Approximate values from a learned model for possibly hypothetical materials (not simulated directly).

Calculations on melt-quenched amorphous La36.8Hf9.2O14.6N39.4 with ML-r2SCAN meta-GGA (remark: a learned potential made the glass) yield a low-frequency dielectric constant of 28.
Calculations on a Tc-for-Sr substitution (Tc(Sr)) in SrZr4(AsO4)6 (space group No. 148) with ML-r2SCAN with HSE06 band edges (remark: further charges may be stable) yield a (0/−) level relative to the valence band maximum of 5.0 eV.
Calculations on Na4Li5(BO3)3 (space group No. 15) with ML-r2SCAN meta-GGA yield a hole mass of 10 m₀.
With ML-HSE06 hybrid DFT, we obtain for Se on As's site in MgAs4 (space group P41212) (remark: further charges may be stable) a (+/0) level relative to the valence band maximum of 1.1 eV.